cubic La2AlPd5 (space group Fm-3m, #225) | ML-r2SCAN | resistivity–mean free path product (ρλ) 21 ×10⁻¹⁶ Ω m²